Estimates, from a fitted model

For each compound: ML-estimated band gap [eV]; ML-estimated thermal conductivity [W/(m K)]; ML-estimated Debye characteristic temperature [K]
Cu0.2Mn1.8O2 = 2.79 4.69 470
La3AsS4.7O0.3Br2 (space group Cc) = 2.79 0.78 230
RbCeSeS0.92Tl0.08 = 2.25 1.18 210
SnBi2.54Sb1.46Te7 = 0.22 0.66 160
Na0.04Ti0.96O2 = 3.25 5.4 670
GaO5Y2 = 5.28 5.3 480
orthorhombic LiMgP0.8V0.2O4 (space group Pnma) = 4.01 3.33 670
In2Mo3Se13Sr = 1.25 1.06 170
Al1.4Ga0.6O3 = 7.17 10.5 820
P0.94As0.06 = 0.47 9.5 310
Cs2AgSbBr5.52Cl0.48 = 2.30 0.345 140
MgS4Tb2 = 3.02 2.57 280
Gd6CdGe3I7Br = 0.90 0.58 160
Ge0.2Te0.09Pb0.8Se0.91 = 0.39 0.55 170
CaIO2Sb = 3.28 1.49 220
Mo0.82W0.18S0.09Se1.91 = 1.58 19.3 260
TlScMo2O8 (space group P-3m1) = 3.46 2.04 250
Ag3InGa2Se6 = 1.59 0.61 190
Ba3ScS4Cl (space group I4/mcm) = 3.37 1.13 250
Cl6N2O8Ti = 3.22 1.46 190
ZnSe0.04Te0.96 = 2.22 8.0 230
rhombohedral Si0.15Sn0.85S (space group R3m) = 1.56 0.71 210
Sb2Se2.49S0.51 = 1.19 0.88 180
La1.2Bi0.8S3 = 1.22 0.80 250